# Surrogate-model predictions for known or invented materials (not simulated directly)

NbVB (Fmmm) by ML-r2SCAN => cohesive energy per atom 6.3 eV atom⁻¹
TiBeGa (P6₃/mmc) by ML-r2SCAN => cohesive energy per atom 4.2 eV atom⁻¹
Ti₅Mo₂In₂C₆ (R3m) by ML-r2SCAN => cohesive energy per atom 6.4 eV atom⁻¹
TbO(NO3) (Aem2) by ML-r2SCAN+rVV10 => cohesive energy per atom 5.4 eV atom⁻¹